Estimates for ideal, clean interfaces

cubic Mo3Ge (100) on top of cubic copper tantalum selenide (100) | ML-r2SCAN+rVV10 (remark: this method failed a lab check: work of separation) | work of interfacial separation 1.68 J/m²
AgMg (110) coating on cubic perovskite-structured SrVO3 (110) | ML-r2SCAN+rVV10 (remark: this method has passed no lab check, and failed one on pairs that react) | work of separation (WoS) 1.23 J/m²
orthorhombic YGe (111) on top of fcc lead (111) | ML-r2SCAN+rVV10 | work of interfacial separation 1.19 J/m²
rhombohedral antimony (0001) on top of bcc sodium (111) | ML-r2SCAN+rVV10 | work of interfacial separation 0.79 J/m²
cadmium (0001) coating on rock salt-structured lithium chloride (001) | ML-r2SCAN+rVV10 (remark: this method failed a lab check: a work of adhesion's change between two substrates) | work of separation (WoS) 0.32 J/m²
B2 TbMg (100) on top of cubic SrPd2 (100) | ML-r2SCAN+rVV10 | work of interfacial separation 2.98 J/m²
rhodium (001) coating on orthorhombic perovskite-structured yttrium orthoaluminate (100) | ML-r2SCAN+rVV10 (remark: this method failed a lab check: a work of adhesion's change between two substrates) | work of separation (WoS) 1.64 J/m²
hexagonal PtSb (10-10) on top of hexagonal molybdenum ditelluride (0001) | ML-r2SCAN+rVV10 (remark: this method failed a lab check: work of separation) | work of interfacial separation 0.35 J/m²
orthorhombic copper monotelluride (001) on top of rhombohedral diyttrium carbide (0001) | ML-r2SCAN+rVV10 | work of interfacial separation 2.12 J/m²
β-Mn-type Mo3Al2C (100) on top of orthorhombic phosphorus (010) | ML-r2SCAN+rVV10 (remark: this method failed a lab check: work of separation) | work of interfacial separation 1.69 J/m²
hexagonal zirconium (10-11) on top of orthorhombic BaPd (010) | ML-r2SCAN+rVV10 | work of interfacial separation 1.82 J/m²
P63/mmc Li3As(10-10) on P-3m1 Ag2BaS2(0001) | ML-r2SCAN+rVV10 | work of interfacial separation 1.19 J/m²